Values estimated by a neural network

AgBa2O6Pu [I4/m] was studied in ML-DFT (r2SCAN), where its hole density-of-states effective mass equals 5.4 m₀.
Within ML-DFT (r2SCAN), As2H4NO7Yb [P-6m2] is found to have a hole density-of-states effective mass of 10.8 m₀.
Within ML-r²SCAN+rVV10, MgAl5Tl3Zn3As12 [P-4] is found to have a hole density-of-states effective mass of 1.46 m₀.
Within ML-r²SCAN+U, F6MgSe [R-3] is found to have a hole density-of-states effective mass of 11.1 m₀.
Within ML-r²SCAN+rVV10, Fe4Hg2H3NClF5 [C2] is found to have a hole density-of-states effective mass of 10.9 m₀.
Within ML-DFT (r2SCAN), PaO(PO4) [C2/c] is found to have a hole density-of-states effective mass of 4.8 m₀.
Within ML-DFT (r2SCAN), BaHfMgO6Zr [F-43m] is found to have a hole density-of-states effective mass of 5.9 m₀.
Within ML-DFT (r2SCAN), ScAgOS [Pcca] is found to have a hole density-of-states effective mass of 1.39 m₀.
Within ML-DFT (r2SCAN), CsW(H3PO4)(HPO4)2 [P-1] is found to have a hole density-of-states effective mass of 12.5 m₀.
CsRb3InHf2ZrSbO12 [P1] was studied in ML-DFT (r2SCAN), where its hole density-of-states effective mass equals 7.6 m₀.
Within ML-DFT (r2SCAN), BeO4SnZr [Cm] is found to have a hole density-of-states effective mass of 1.90 m₀.
Within ML-r²SCAN+U, Bi14Ca7Cr2O32Zn [P1] is found to have a hole density-of-states effective mass of 6.7 m₀.
Within ML-DFT (r2SCAN), DyMo2O9Sb [C2/c] is found to have a hole density-of-states effective mass of 9.2 m₀.
Within ML-DFT (r2SCAN), Rb3ScSe6Y2 [C2/m] is found to have a hole density-of-states effective mass of 1.28 m₀.
Ba2Cu5GdS6 [C2/m] was studied in ML-DFT (r2SCAN), where its hole density-of-states effective mass equals 1.32 m₀.
Br2GaH10N4Si12 [C2/c] was studied in ML-r²SCAN+rVV10, where its hole density-of-states effective mass equals 3.67 m₀.